ML-r²SCAN gives BaBi2Ga2O7 (space group C2) a static dielectric constant κ of 11.5.

ML-r²SCAN and r²SCAN+rVV10 predicts that Rb2CdZn2S4 (space group C2/m) has a static dielectric constant κ of 11.5.